Crystal	Functional	Remark	Predicted Tauc gap [eV]
glassy Si0.62Al0.22B0.16O0.573N0.825	ML-r2SCAN with HSE06's shift	a learned potential made the glass; this method failed a lab check	4.95
glassy As12Ge12Se64Sb12	ML-r2SCAN with HSE06's shift	a learned potential made the glass; this method failed a lab check	1.59